Estimates, from a fitted model

For each compound: ML-estimated lattice constant c [ångströms]; ML-estimated volume per atom [Å³ per atom]; ML-estimated thermal conductivity k [W m⁻¹ K⁻¹]; ML-estimated shear modulus [gigapascals]
CeNiHg (P-62m) = 3.382 20.9 8.9 27.2
Mo2ScRbO8 (P-3m1, no. 164) = 7.00 17.95 2.54 17.2
Mn0.8Co0.2FeGe (P63/mmc) = 5.50 12.75 6.1 59
TbGe2N2 (P4/mbm, no. 127) = 6.89 14.96 9.0 66
Eu0.7Gd0.3H3O3 (P63/m) = 4.506 9.37 2.84 30.5
NaSn4 (I4/mmm) = 12.73 29.3 21.1 10.3
Ca10O24P6S (P-3, no. 147) = 7.01 13.05 2.21 43.9
YbMg2Te1.95S0.05 (P-3m1, no. 164) = 9.18 28.4 1.39 23.2
Ti4GeSi3 (P63/mmc, no. 194) = 8.53 15.16 13.0 95
Hf4.25Zr0.75Sn3 (P63/mcm) = 6.39 21.7 7.7 59
HoAl4Ge2Au (R-3m, no. 166) = 33.14 19.56 18.6 47.3
CuInCr (P63/mmc, no. 194) = 6.37 15.99 10.2 40.6
Y0.06In0.94MnO3 (P63cm) = 12.71 11.66 6.0 69
BiGdO3 (R-3c, no. 167) = 13.96 15.45 1.63 42.7
Ge6As (R-3m, no. 166) = 16.41 22.0 3.95 42.2
Mo2LiAg3H12O14 (R3c, no. 161) = 11.24 10.61 0.78 9.9
Cd3Ga2O6 (R-3c, no. 167) = 25.60 12.87 6.6 39.4
Sc2Ir10.8Hf1.2P7 (P-6, no. 174) = 3.458 14.35 5.6 91
V2TeAs0.95C0.05 (P63/mmc, no. 194) = 9.08 17.77 4.93 47.5
Mn3Li2As3 (P-6m2, no. 187) = 6.95 17.82 4.32 28.4
Pr26Ge9Ru8 (P4/mbm, no. 127) = 7.26 26.5 0.90 24.4
Al3Tm5 (P63/mcm, no. 193) = 8.17 24.8 4.91 36.4
MnNdGe3 (P63/mmc, no. 194) = 6.98 18.76 6.3 49.7
YbAsS4 (I41/amd) = 8.84 23.0 2.15 18.3
CoGaLa3O7 (P63, no. 173) = 7.36 14.22 1.97 49.4
Nb2Mg0.5Sn0.5C (P63/mmc, no. 194) = 15.61 15.28 21.7 92
PbRhNd (P-62m, no. 189) = 3.951 22.6 7.3 33.6
Ba3SbFe3Ge2O14 (P321, no. 150) = 5.53 14.70 1.93 35.5
Fe0.47Pd0.53 (P4/mmm, no. 123) = 3.887 13.67 77 68
Ti0.834Zr0.2561Mn0.0079Al0.902 (P4/mmm, no. 123) = 6.23 17.20 22.4 70
Rh2PrAs2 (I4/mmm, no. 139) = 9.92 17.88 13.4 57
AuHoO (P63mc, no. 186) = 9.19 16.75 7.5 48.4